Rough figures, taken from calculations and perturbed at random

We ran approximate HSE on an oxygen divacancy in IGZO (InGaZnO4) (P2/m) (an ordered alloy) (remark: v_O–v_O(+4) may not be converged) and found that its transition level above valence band (+4/+2) is 2.2 eV.